Neural-network predictions (not calculations).

| crystal | functional | remark | Young modulus [GPa] |
|---|---|---|---|
| Fe55Nb21Sc14Cr10 amorphous alloy (at.%) | ML-r2SCAN meta-GGA | a learned potential made the glass; the modulus is about 15% above a fully relaxed glass's | 105 |